Machine-learning estimates, not calculations

orthorhombic MoP2(010)/cubic ScS(100) by surrogate r²SCAN+rVV10 => separation work 1.48 J m⁻²
TiSi2(111) [Fddd]/rock-salt PaN(111) by surrogate r²SCAN+rVV10 => separation work 3.25 J m⁻²